Properties predicted by machine learning (not calculations).

According to ML-r²SCAN+rVV10, TiAl(101) in contact with B-terminated aluminium diboride-structured AlB2(10−14) (remark: this method failed a lab check) has a work of interfacial separation per unit area of 3.3 J/m2. According to ML-DFT (r2SCAN), Hf3Ti2Al in Cmmm has a Drude plasma energy ħΩ_p of 2.2 eV. According to ML-vdW-DF-cx, Na3Ca2US6 in C2/m has an estimated band gap of 1.1 eV. According to ML-r²SCAN+rVV10, LiSH·H2O in C2/m has a formation energy of -1.0 eV per atom.